Machine-learning estimates, not calculations

| compound | theory | remark | work of separation [J/m²] |
|---|---|---|---|
| hexagonal Co(10-11)/hexagonal K3Bi(0001) junction | ML-r2SCAN+rVV10 | this method failed a lab check: work of separation | 0.95 |
| cubic Ca(100)/cubic Ag(100) junction | ML-r2SCAN+rVV10 | - | 1.68 |
| P42/mnm GeO2(110) on P-62m SrAs(10-10) | ML-r2SCAN+rVV10 | - | 1.61 |
| tetragonal NbIr(110)/cubic ScPdSb(100) junction | ML-r2SCAN+rVV10 | this method failed a lab check: work of separation | 2.91 |